Compound, Functional, Remark, Energy of formation [eV/atom]
"amorphous SiBCN (atomic ratio Si:B:C:N = 18:35:10:37, mass density 2.659 g cm⁻³)", ML-r²SCAN+rVV10, a learned potential made the glass, -0.59
amorphous Hf52Ta17Si16Zr15 oxide, ML-r²SCAN+rVV10, a learned potential made the glass, -3.45
amorphous Cu58La42, ML-r2SCAN, a learned potential made the glass, -0.11
amorphous TiWInNbOx (Ti:W:In:Nb = 48:19:19:14), ML-r²SCAN+rVV10, a learned potential made the glass, -2.77
amorphous In53Ga43Sn4 oxide, ML-r²SCAN+rVV10, a learned potential made the glass, -1.87
amorphous Ge17Se49Si34, ML-r²SCAN+rVV10, a learned potential made the glass, -0.22
amorphous Ta54Ca38Mg8 oxide, ML-r²SCAN+rVV10, a learned potential made the glass, -3.18
"amorphous In–As–Te (8 at.% In, 61 at.% As and 31 at.% Te)", ML-r²SCAN+rVV10, a learned potential made the glass, 0.05
"amorphous Si-Al-Ba-O-N (cation ratio Si:Al:Ba = 55:28:17, N/(N+O) = 0.3)", ML-r²SCAN+rVV10, a learned potential made the glass, -2.52
"amorphous Fe–Ni–Co–B (47 at.% Fe, 20 at.% Ni, 14 at.% Co and 19 at.% B)", ML-r2SCAN, a learned potential made the glass, 0.01
amorphous Hf19Te75Se6, ML-r²SCAN+rVV10, a learned potential made the glass, -0.31
amorphous Pb62La21Al17 oxide, ML-r²SCAN+rVV10, a learned potential made the glass, -2.13
amorphous HfTiAlZrOx (Hf:Ti:Al:Zr = 42:25:17:16), ML-r²SCAN+rVV10, a learned potential made the glass, -3.54
"amorphous Ge–Te–Se (16 at.% Ge, 71 at.% Te and 13 at.% Se)", ML-r²SCAN+rVV10, a learned potential made the glass, 0.05
amorphous Hf61Al34Zr3Si2 oxynitride with 33% N, ML-r²SCAN+rVV10, a learned potential made the glass, -2.85
"amorphous Si-Y-B-O-N (cation ratio Si:Y:B = 73:19:8, N/(N+O) = 0.14)", ML-r²SCAN+rVV10, a learned potential made the glass, -2.80